Rough figures, taken from calculations and perturbed at random

Crystal, Space group, System, Theory, Remark, Result
bixbyite scandia, Ia-3, "palladium diffusing interstitially, neutral", approximate r2SCAN, -, E_mig for 3D diffusion 0.97 eV
rhombohedral lithium tantalate, R3c, "silver diffusing interstitially, +1 charge state", approximate HSE06, -, E_mig for 3D diffusion 1.87 eV
baddeleyite (zirconium dioxide), -, Ca_Zr–Ca_Zr pair, approximate HSE06, the host may rearrange around Ca_Zr–Ca_Zr(+1); a lower state of Ca_Zr–Ca_Zr(+1) may be missing; the host may rearrange around Ca_Zr–Ca_Zr(0), (0/+) donor level above the valence band 0.21 eV
SiC, P63mc, "Sb migration by the interstitial mechanism, 4H, charge +3", approximate r2SCAN, -, 2D migration barrier in the (0 0 1) plane 3.94 eV
h-BN, P63/mmc, Si on B's site next to a vacancy of N, approximate HSE06, Si_B–v_N(0) has rearranged away from the named sites, (−/0) acceptor level above the valence band 3.99 eV
quartz-type germania, -, point defect V_O, approximate HSE06, -, (0/2+) transition level above the valence band 2.24 eV
wurtzite beryllia, P6_3mc, "zinc diffusing interstitially, +2 charge state", approximate r2SCAN, -, 2D migration barrier in the (0 0 1) plane 1.24 eV
monoclinic hafnia, P2_1/c, N_O–La_Hf pair, approximate HSE06, -, binding energy of the complex for EF at midgap (energy released on pairing) -0.34 eV
AlAs, F-43m, "F migration by the interstitial mechanism, zinc-blende, charge -1", approximate HSE06, -, E_mig for 3D diffusion 1.49 eV
bcc tungsten, Im-3m, migration of the Si_W–V_W pair, approximate r2SCAN, -, E_mig for 3D diffusion 2.14 eV
wurtzite gallium(III) nitride, -, F_N–As_N pair, approximate HSE06, -, binding energy of the complex for As_N^{0} + F_N^{2+} -> (As_N-F_N)^{2+} (energy released on pairing) 0.31 eV
GaAs, F-43m, "He migration by the interstitial mechanism, zinc-blende, charge 0", approximate r2SCAN, -, E_mig for 3D diffusion 0.61 eV
wurtzite AlN, P63mc, Ge on Al's site next to Hf on Al's site, approximate HSE06, -, (−/0) acceptor level above the valence band 4.71 eV
alpha-aluminum oxide, -, O_i–Ga_Al pair, approximate HSE06, -, binding energy of the complex for Ga_Al^{0} + O_i^{0} -> (Ga_Al-O_i)^{0} (energy released on pairing) 0.17 eV
HfZrO4, Pc, "C on O's site next to Sr on Hf's site, an ordered alloy", approximate HSE06, -, binding energy of the complex for C_O^{2-} + Sr_Hf^{2-} -> (C_O-Sr_Hf)^{4-} (energy released on pairing) -1.51 eV
calcium fluoride (CaF2), Fm-3m, O_F–Na_Ca pair, approximate HSE06, -, binding energy of the complex for EF at the CBM (energy released on pairing) -0.52 eV
diamond cubic silicon, -, S_Si–Au_Si pair, approximate HSE06, -, binding energy of the complex for neutral defects (energy released on pairing) 1.58 eV
sinoite (disilicon dinitride oxide), -, N_O–B_Si pair, approximate HSE06, -, binding energy of the complex for B_Si^{0} + N_O^{0} -> (B_Si-N_O)^{0} (energy released on pairing) 1.04 eV
bixbyite yttria, Ia-3, "nitrogen diffusing interstitially, -3 charge state", approximate HSE06, "In r2SCAN a form with the displaced host atom further from the guest, or the host further rearranged, lies up to 0.3 eV below the lowest compact form", E_mig for 3D diffusion 2.62 eV
ordered zinc-blende Si0.5Ge0.5, F-43m, "aluminum diffusing interstitially, +1 charge state", approximate r2SCAN, "At the highest saddle the closed shell isn't the lowest electronic state; If the spin changes on the way, to 2 unpaired electrons, the barrier in r2SCAN could be as low as 1.22 eV", E_mig for 3D diffusion 1.3 eV
β-gallium(III) oxide, C2/m, "iron diffusing interstitially, +3 charge state, unpaired electrons: 5", approximate r2SCAN, -, energy barrier for migration along [0 1 0] 0.81 eV
alpha-stannous oxide, -, Y_Sn–K_Sn pair, approximate HSE06, -, binding energy of the complex for K_Sn^{-} + Y_Sn^{+} -> (K_Sn-Y_Sn)^{0} (energy released on pairing) 0 eV
IGZO (InGaZnO4), P2/m, "V_Zn–W_In pair, alloy in an ordered configuration", approximate HSE06, W_In(+3) may not be converged, binding energy of the complex for W_In^{3+} + V_Zn^{2-} -> (W_In-V_Zn)^{+} (energy released on pairing) 2.12 eV
ZrSiO4, I41/amd, "F migration by the interstitial mechanism, zircon-type, charge +1", approximate HSE06, At the highest saddle the closed shell isn't the lowest electronic state, energy barrier for migration along [0 1 0] 2.04 eV